Approximate values: calculated results with some random noise added.

The table lists the approximate HSE migration barrier in the (0 0 1) plane for Ga migration by the vacancy mechanism in YOF (R-3m, rhombohedral, on Y's site, paired with a vacancy of Y, charge -3) as about 3.45 eV.
Checked the approximate r²SCAN (3+/1+) charge transition level above the VBM for F(O)–v(O) in wurtzite BeO (P63mc, #186) and got 2.51 eV.
Going by approximate dielectric-dependent hybrid + SOC, the valence band offset Ev(first layer) − Ev(second layer) for a BiIn0.75Lu0.25O3/KNbO3 heterostructure, coherently strained to (001)-oriented KNbO3 should be about 0.9 eV.
[approximate HSE] The (1−/2−) charge transition level above the VBM for O(P)–v(P) in zinc-blende GaP (F-43m, #216) (remark: O_P–v_P(-1) can rearrange into a lower defect; the host may rearrange around O_P–v_P(-1); O_P–v_P(-2) can rearrange into a lower defect; O_P–v_P can rearrange into a lower defect) is about 2.45 eV.
Note that the approximate HSE pairing energy for Fermi energy at the conduction band edge (positive = bound) for Sn(Ga)–Zn(Ga) in InGaZnO4 (P2/m, #10, an ordered alloy) is about 0.5 eV.
Within the approximate r²SCAN approximation, the metastable (6+/5+) charge transition level above the VBM for C(O)–Ti(Zr) in monoclinic ZrO2 (P21/c, #14) (remark: the host may rearrange around C_O–Ti_Zr(+6); C_O–Ti_Zr(+6) may not be converged) takes the value about 2.39 eV.
The approximate r²SCAN+rVV10 with HSE06 band edges number for the valence band offset Ev(bottom layer) − Ev(top layer) of WS2/PdSe2 bilayer (remark: this method failed a lab check: barrier for holes) is -0.59 eV.
The predicted hole barrier height for Pnma PtSi(100) on Fd-3m Ge(111) (remark: this method failed a lab check: a barrier's change between two metals on one substrate), using approximate r²SCAN+rVV10 with HSE06 band edges, is about -0.13 eV.
The entry for P(Si)–v(O) in hafnon (HfSiO4) records the approximate HSE (3+/1+) charge transition level above the VBM as about 2.05 eV.
Approximate r²SCAN predicts the strongest segregation energy for P-doped Pt at 800 K to be about -2.28 eV.
For the conduction band offset Ec(Ge) − Ec(Si) of the interface of Ge on Si(111), approximate r²SCAN yields 0.30 eV.
Note on N(O)–Y(Hf) in zircon-type HfSiO4 (remark: the host may rearrange around N_O–Y_Hf(+1)): (1+/0) charge transition level above the VBM with approximate r²SCAN is about 0.22 eV.
With exchange and correlation described by approximate HSE, the metastable (1−/2−) charge transition level below the CBM for Y on Zr's site next to a vacancy of O in HfZrO4 (Pc, an ordered alloy) is -0.1 eV.
The approximate HSE data give the pairing energy for neutral defects (positive = bound) for Mg(Ti)–v(O) in tetragonal SrTiO3 (I4/mcm, #140) (remark: sensitive to the host's soft mode; the perfect host can distort, which the reference lacks; the host may rearrange around Mg_Ti(0)) as 5.62 eV.
Our approximate r²SCAN+rVV10 with HSE06 band edges estimate of the valence band offset Ev(bottom layer) − Ev(top layer) for GeS on PtSTe (remark: this method failed a lab check: barrier for holes) is 0.99 eV.
The approximate r²SCAN+rVV10 with HSE06 band edges data give the valence band offset Ev(bottom layer) − Ev(top layer) for GeH/MoSi2N4 bilayer (remark: this method failed a lab check: barrier for holes) as about -1.12 eV.
